Machine-learning estimates, not calculations

Ag3PO4(100) covered by FeAl3Si2(001) by surrogate r²SCAN+rVV10 (remark: this method failed a lab check: work of separation) → W_sep 2.84 J m⁻²
PrMg2(111) covered by MoGe2(001) by surrogate r²SCAN+rVV10 → W_sep 2.74 J m⁻²
Mg2Sn(111) covered by hexagonal La(0001) by surrogate r²SCAN+rVV10 (remark: this method failed a lab check: work of separation) → W_sep 1.61 J m⁻²
Ca2AsI(10-14) covered by ScB12(110) by surrogate r²SCAN+rVV10 (remark: this method failed a lab check: work of separation) → W_sep 1.54 J m⁻²